Estimates for ideal, clean interfaces

- Ti₃AlN(110)/V₃B₂(201) stack: surrogate r2SCAN+rVV10 work of separation 4.8 J m-2
- V₃B₂(100)/Ba₃MgNb₂O₉(011̄1) stack: surrogate r2SCAN+rVV10 (remark: this method failed a lab check: work of separation) work of separation 2.7 J m-2